# Predictions of a model fitted to DFT for possibly hypothetical materials (not simulated directly)

| crystal | method | remark | work per unit area to separate the interface without relaxation [J/m2] |
|---|---|---|---|
| Zr3Nb electrode on a-HfO2 | ML-DFT-r2SCAN | a learned potential made the glass | 3.65 |
| Ni3Sc electrode on a-HfO2 | ML-DFT-r2SCAN | a learned potential made the glass | 3.19 |
| crystalline Ta3LuN4 electrode on a-HfO2, interfacial oxygen 2 nm⁻² | ML-DFT-r2SCAN | a learned potential made the glass | 2.78 |
| CdTc on amorphous ZrO2 with 4.5 O/nm² between them | ML-DFT-r2SCAN | a learned potential made the glass | 2.40 |
| Sr3Ag electrode on a-SiO2 | ML-DFT-r2SCAN | a learned potential made the glass | 2.75 |
| ScFe electrode on a-Al2O3 | ML-DFT-r2SCAN | a learned potential made the glass | 3.32 |
| crystalline NbPd electrode on a-ZrO2, interfacial oxygen 4.5 nm⁻² | ML-DFT-r2SCAN | a learned potential made the glass | 3.43 |
| LuRu electrode on a-Al2O3 | ML-DFT-r2SCAN | a learned potential made the glass | 3.05 |
| Ta3Mn electrode on a-Al2O3, interfacial oxygen 4.5 nm⁻² | ML-DFT-r2SCAN | a learned potential made the glass | 2.43 |
| crystalline Ti3Ru electrode on a-HfO2, interfacial oxygen 7 nm⁻² | ML-DFT-r2SCAN | a learned potential made the glass | 3.93 |
| W3Tc electrode on a-HfO2, interfacial oxygen 7 nm⁻² | ML-DFT-r2SCAN | a learned potential made the glass | 2.89 |
| crystalline TaC electrode on a-Al2O3 | ML-DFT-r2SCAN | a learned potential made the glass | 1.45 |
| largely disordered Ga3Ba electrode on a-Al2O3 | ML-DFT-r2SCAN | a learned potential made the glass | 1.63 |
| Sb3Re on amorphous SiO2 | ML-DFT-r2SCAN | a learned potential made the glass | 0.04 |
| crystalline Ir3Os electrode on a-Al2O3 | ML-DFT-r2SCAN | a learned potential made the glass | 1.31 |
| NbSb electrode on a-HfO2, interfacial oxygen 7 nm⁻² | ML-DFT-r2SCAN | a learned potential made the glass | 2.31 |